Estimates for ideal, clean interfaces

tetragonal Ba₂Nb₅O₉(001) on top of trigonal Ge₂As₂Te₅(0001)
functional: surrogate r2SCAN+rVV10
remark: this method failed a lab check: work of separation
work of separation: 0.9 J/m²

tetragonal TiGa₃(112) on top of D0a Cu₃Al(001)
functional: surrogate r2SCAN+rVV10
work of separation: 2.7 J/m²

Im-3m Na(110) on Fdd2 Y3Ge5(001)
functional: surrogate r2SCAN+rVV10
work of separation: 1 J/m²

Ga(010)/CdF₂(111) stack
functional: surrogate r2SCAN+rVV10
remark: this method failed a lab check: a work of adhesion's change between two substrates
work of separation: 1 J/m²

3C-Ag(100) on top of B3 BeTe(110)
functional: surrogate r2SCAN+rVV10
remark: this method failed a lab check: work of separation
work of separation: 0.8 J/m²

cubic RuAl(110) on top of orthorhombic FeAl₃Si₂(110)
functional: surrogate r2SCAN+rVV10
work of separation: 3.8 J/m²

hexagonal CdS(101̄0) on top of tetragonal K₂PdCl₄(100)
functional: surrogate r2SCAN+rVV10
work of separation: 0.2 J/m²

Cu₃Au(111)/Ti-terminated TiB₂(0001) stack
functional: surrogate r2SCAN+rVV10
remark: this method has passed no lab check, and failed one on pairs that react
work of separation: 4.2 J/m²